These calculated values have been blurred a little, so none is exact.

The short answer is that the approximate r2SCAN meta-GGA Em along [0 0 1] for interstitial B (B_i) diffusion in α-quartz germania (charge state +3) (remark: r2SCAN's barrier changed by +0.32 eV from the smaller supercell to the larger, so it may not be converged in the cell's size) is 0.32 eV.
Modelling interstitial Ni (Ni_i) diffusion in rhombohedral LAO (charge state +2) (remark: At the highest saddle the closed shell isn't the lowest electronic state; If the spin changes on the way, to 2 unpaired electrons, the barrier in r2SCAN could be as low as 2.36 eV; If the spin changes on the way, to 2 unpaired electrons, the barrier in HSE06 could be as low as 2.08 eV) with approximate r2SCAN meta-GGA, one finds that the Em along [1 2 -1] is about 3.2 eV.
The approximate r2SCAN meta-GGA prediction for the Em (3D) of interstitial Si (Si_i) diffusion in garnet Y3Al5O12 (charge state +2) (remark: 1 of the search's elastic bands or relaxations gave no result, which could hide a lower path; In r2SCAN a form with the displaced host atom further from the guest, or the host further rearranged, lies up to 0.4 eV below the lowest compact form) is about 0.8 eV.
The approximate r2SCAN meta-GGA number for the Em (3D) of V_As-mediated Se_As diffusion in zincblende aluminum arsenide (charge state +2) (remark: The guest and the vacancy have formal charges of one sign, so they may repel, and be kept together only by the definition) is 2.90 eV.
The approximate HSE06 hybrid DFT data give the (0 0 1) in-plane migration barrier for V_Si-mediated Sn_Si diffusion in 4H-silicon carbide (charge state -2, unpaired electrons: 2) as about 3.19 eV.
The table lists the approximate HSE06 hybrid DFT Em (3D) for interstitial As (As_i) diffusion in zincblende boron nitride (charge state -1) as 7.0 eV.
In the approximate HSE06 hybrid DFT description of interstitial Be (Be_i) diffusion in zincblende aluminum arsenide (charge state +2), the Em (3D) is about 0.3 eV.
Approximate r2SCAN meta-GGA | V_Ti-mediated Mn_Ti diffusion in hcp titanium | (0 0 1) in-plane migration barrier | 0.69 eV
The value we adopt for the approximate HSE06 hybrid DFT Em along [0 0 1] of interstitial Li (Li_i) diffusion in polar orthorhombic hafnia (charge state +1) is about 1.4 eV.
System: Ga migration by the interstitial mechanism in InP (F-43m, zinc-blende, charge +1); functional: approximate HSE06 hybrid DFT; Em (3D): 0.93 eV.
